film of Pt3Sn(111) on VB(111) by ML-r2SCAN+rVV10 (remark: this method failed a lab check) -> interfacial work of separation 3.8 J m⁻²
Mn [I-43m], dilute Mo solute by ML-r2SCAN -> dissolution energy from the elemental solute 0.0 eV
amorphous Si52Li21Sr17Al10 oxide by ML-r2SCAN+rVV10 (remark: a learned potential made the glass) -> Young's modulus 67 GPa
amorphous Ge15As9Sb76 by ML-r2SCAN+D3 (remark: a learned potential made the glass) -> energy of formation 0.0 eV atom⁻¹
monoclinic CaFe2(AsO4)2(OH)2 [P21/c] by ML-r2SCAN+U -> shear modulus μ 51 GPa
Ni3In2Sn [P6/mmm] by ML-r2SCAN -> bulk elastic modulus 118 GPa
KRuAl2 [Fm-3m], (331) surface by ML-r2SCAN+rVV10 -> workfunction 2.8 eV
orthorhombic NiGeS [Pca21] by ML-DD-RSH-CAM with spin-orbit coupling -> estimated band gap 0.4 eV
monoclinic Y2Ta3Co2 [C2/m] by ML-r2SCAN -> plasma energy ħω_p 2.7 eV
tetragonal Mn4Ga3Cu3Rh2 [P4/mmm], (1 1 2) surface plane by ML-r2SCAN -> γ_surf 1.5 J m⁻²
amorphous Si0.93Ca0.07O0.611N0.879 by ML-r2SCAN (remark: a learned potential made the glass) -> ε(0) 7.4
orthorhombic Sn2Te3 [Pnma] by ML-HSEsol -> estimated band gap 0.1 eV